# Neural-network predictions (not first-principles results)

Crystal; Space group; Functional; Formation energy [eV/atom]
Mg9Sn4Mo5O30; R-3c; ML-r2SCAN+U; -2.4
Ta6W3Pt3C2; Imm2; ML-r2SCAN; -0.5